We used a machine-learned model to estimate what the named method would give for every value below; these are not calculations or measurements. Some random noise has been added.

Turning to the TiN(001)/rock salt-type TaN(110) stack with H at 9.2 atoms per nm² between the layers (remark: not checked against measurements), the estimated r2SCAN film-substrate work of separation (including relaxation, with the impurity remaining on the surface where it is more stable) amounts to about 0.5 J/m².
Note on the defect in Ge (Fd-3m) made by adding an extra Hf atom between lattice sites to a complex of one vacancy and one Si on adjoining lattice sites: interstitial binding energy (relative to the existing neutral cluster and a distant neutral interstitial, positive if bound) with estimated HSE06 is 3.76 eV.
Note that the estimated r2SCAN dopant segregation energy (positive if the dopant prefers the semiconductor interior to every interface site) for an interstitial Li atom at the junction of ZrCr2 and Si(001) (remark: an idealized interface) is -0.8 eV.
In this work, the separation energy per unit area (after relaxation, impurity kept on the side that minimizes the energy) for the Mo(110)/La2O3(0001) (A-type sesquioxide structure) interface with C at a coverage of 0.20 ML (remark: this method failed a lab check: a work of adhesion's change between two substrates) at the estimated r2SCAN+rVV10 level is about 1.4 J/m2.
For the interfacial segregation energy of one Ge atom in place of a host Si atom at an interface site in the Nb3Sn/Si(001) stack (remark: an idealized interface), estimated r2SCAN yields about 0.1 eV.
The predicted neutral binding energy (referenced to the two isolated neutral defects, positive if pairing is favoured) for a single Cl interstitial immediately neighbouring the Au_i defect in zinc-blende GaP, using estimated HSE06, is about 1.38 eV.
The estimated r2SCAN+rVV10 work of separation for TiO2(110) (rutile structure) covered first with 1.33 ML of F and then with Ga(010) (remark: this method failed a lab check: a work of adhesion's change between two substrates) is 1.4 J/m².
For the association energy (energy released on pairing, with all species neutral) for SiGe, ordered as zinc blende (the real alloy is random) with Ru at a site normally held by Si sitting right next to the Zn-on-Ge substitution, the estimated HSE06 value is 0.17 eV.
Question: For an interface holding S at a dose of 1.3e15 cm^-2 between Ni(001) and PdCoO2(01-12) (delafossite structure) (remark: this method has passed no lab check, and failed one on pairs that react), what is the relaxed work of adhesion in estimated r2SCAN+rVV10? Answer: about 0.8 J/m2.
Using estimated HSE06, we find that the pair binding energy (neutral charge states, negative if unbound) for a vacancy on the Si sublattice with the Ba-on-Si substitution as its nearest neighbour in SiGe (F-43m) is about 3.1 eV.
Estimated HSE06 puts the defect-defect binding energy for the Sb_Zn substitutional defect paired with Se occupying one Te site at nearest-neighbour distance in zinc-blende ZnTe (remark: all defects neutral) at 0.8 eV.
Result for substitutional Se where IrGe (MnP type) meets Si(111) (remark: an idealized interface), estimated r2SCAN level, segregation energy (energy change on moving the dopant from inside the semiconductor to its most stable interface site): -0.9 eV.
As for substitutional Na on the Ge site in the first coordination shell of Br on the Ge sublattice in SiGe (F-43m), the binding energy (energy released when two neutral defects form a neutral pair) with estimated HSE06 comes out at 3.0 eV.
